{"formula": "(013) KTlBr4 surface", "sg": "Pnma", "xc": "ML-r2SCAN+rVV10", "surface energy [J/m2]": 0.2}
{"formula": "Rb4Bi2O9", "sg": "P4/nmm", "case": "Bi and Rb on each other's sites, charge: 0", "xc": "ML-r2SCAN meta-GGA", "energy to exchange two nearby atoms [eV]": 2.7}
{"formula": "Cd2GeSiP4", "sg": "I-4", "case": "Li on the Cd site (Li_{Cd})", "xc": "ML-HSE06 hybrid DFT", "remark": "further charges may be stable", "transition level above valence band (0/-1) [eV]": 0.0}
{"formula": "PuMgTcPdI12", "sg": "R-3", "xc": "ML-HSE06 hybrid DFT", "estimated band gap [eV]": 0.9}